Estimates for ideal, clean interfaces

Ag(110) deposited on Rh₂P(111)
functional: ML-estimated r2SCAN+rVV10
work of separation: 2.1 J/m²

β-Co(100) deposited on CoGe(110)
functional: ML-estimated r2SCAN+rVV10
work of separation: 3.7 J/m²